Estimates from a network trained on simulations for possibly hypothetical materials (not first-principles results).

| formula | symmetry | theory | result |
|---|---|---|---|
| ordered Cs₀.₂₅Na₀.₇₅Li₃SiO₄ | I4/m | ML-DFT (r2SCAN) | bulk elastic modulus 75 GPa |
| Y4ScAg3 | Pmmm | ML-DFT (r2SCAN) | bulk elastic modulus 62 GPa |
| NaSnTe₂ | P2/m | ML-DFT (r2SCAN) | shear modulus 11.3 GPa |
| BaSrCaBi₃F₁₃ | I4mm | ML-DFT (r2SCAN) | predicted VBM–CBM gap 0.70 eV |